Surrogate-model predictions for materials that may not exist (not first-principles results)

amorphous Si80Al20 oxynitride with 38% N
functional: ML-r2SCAN+rVV10
remark: a learned potential made the glass
formation energy: -2.18 eV/atom

amorphous Zr52Ti48 oxide
functional: ML-r2SCAN+rVV10
remark: a learned potential made the glass
formation energy: -3.50 eV/atom

a-B21Fe63P16
functional: ML-DFT (r2SCAN)
remark: a learned potential made the glass
formation energy: -0.08 eV/atom

non-crystalline Zn0.64Si0.36O1.36
functional: ML-r2SCAN+rVV10
remark: a learned potential made the glass
formation energy: -2.21 eV/atom

a-Co70Ir14W16
functional: ML-DFT (r2SCAN)
remark: a learned potential made the glass
formation energy: 0.17 eV/atom

non-crystalline Zn0.76Sn0.15Al0.09O1.195
functional: ML-r2SCAN+rVV10
remark: a learned potential made the glass
formation energy: -1.76 eV/atom

a-B14Ca57Cu29
functional: ML-DFT (r2SCAN)
remark: a learned potential made the glass
formation energy: 0.00 eV/atom

amorphous Ta oxynitride with 70% N
functional: ML-r2SCAN+rVV10
remark: a learned potential made the glass
formation energy: -1.81 eV/atom

non-crystalline As6Ge42Te52
functional: ML-r2SCAN+rVV10
remark: a learned potential made the glass
formation energy: 0.07 eV/atom

amorphous Ti60Ir26La14 oxide
functional: ML-r2SCAN+rVV10
remark: a learned potential made the glass
formation energy: -2.96 eV/atom

non-crystalline As31Ge27Si13Te29
functional: ML-r2SCAN+rVV10
remark: a learned potential made the glass
formation energy: 0.08 eV/atom

amorphous Si73Al24Ca3 oxynitride with 50% N
functional: ML-r2SCAN+rVV10
remark: a learned potential made the glass
formation energy: -2.01 eV/atom